Machine-learning estimates for possibly hypothetical materials (not calculations).

ML-DFT-r2SCAN gives Sr5As6O20 in P1 a shear modulus of 28.8 GPa. ML-PBEsol+U predicts that Ti₄La₃CaO₁₂ in Pm, no. 6 has a static dielectric constant of 30.1. ML-r2SCAN+rVV10 with HSE06 band edges predicts that SrO-terminated SrTiO₃(001) covered by Ru(0001) has an electron barrier of 1.31 eV. ML-r2SCAN with HSE06 band edges predicts that Ti₃Pd₅ on top of AlN(0001) (remark: this method failed a lab check) has an electron barrier of 2.85 eV. ML-DFT-r2SCAN gives the (0001) surface of Y₂H₃Te in P3̄m1, no. 164 a work function of 3.86 eV. ML-r2SCAN+rVV10 gives C₂₄H₂₄CrV₆O₄ in P1̄, no. 2 a bulk modulus of 18.6 GPa. ML-BEEF-vdW gives In₈Mg₃Sr₃ in Aea2, no. 41 a predicted band gap of 0.00 eV. ML-r2SCAN+rVV10 predicts that Mg₂AgSbSe₄ in P4̄2m, no. 111 (for T = 300 K) has an isotopically pure lattice thermal conductivity of 1.17 W/(m K). ML-r2SCAN+U gives Ge and Ti on each other's sites in Ti2GeO5 in Fddd (charge: 0) an energy to exchange two nearby atoms of 1.28 eV. ML-DFT-r2SCAN predicts that a-ZrO₂ with a Ga₃Y metal gate (remark: a learned potential made the glass) has a unrelaxed work of separation of 1.94 J/m². an ML model of a dielectric-dependent hybrid+SOC gives the β-Ga₁.₇₅In₀.₂₅O₃/β-AlGa₀.₇₅In₀.₂₅O₃ interface, (010) orientation, at the in-plane lattice constant of β-Al₀.₂₅Ga₁.₇₅O₃ (remark: this method failed a lab check) an electron barrier from the first layer into the second of 0.87 eV. ML-DFT-r2SCAN gives the (1̄11) surface of Ta₄PbO₁₁ in P1, no. 1 a surface energy of 0.97 J/m2. ML-DFT-r2SCAN predicts that the (010) surface of TaLaO₄ in P2/c, no. 13 has an ionization potential of 7.26 eV. ML-DFT-HSE06 predicts that Pb on Tl's site in TlBiTeSe in R3m (remark: further charges may be stable) has a transition level above valence band (+1/0) of 0.65 eV. ML-DFT-r2SCAN predicts that the (111) surface of InAu₅Li₆ in C2/m, no. 12 has an adsorption energy of H by r2SCAN of -0.14 eV. ML-r2SCAN+rVV10 gives melt-quenched amorphous Ge₀.₅₁Lu₀.₄₉O₀.₇₅₃N₀.₆₆₈ (remark: a learned potential made the glass) a formation energy of -1.89 eV/atom.